Estimates, from a fitted model

ML-estimated thermal conductivity [W/(m K)]:
Sr0.02Yb0.98VO4 | 4.10
PdBr | 8.1
SnN₄O₁₂ | 1.68
Ho₄Ge₃Se₁₂ | 1.14
Mo0.2W0.8S2 | 82
LaO₃ | 2.49
LuAu₂Sn₀.₃In₀.₇ | 24.9
Sr₃Sb₂ (tristrontium diantimonide) | 1.31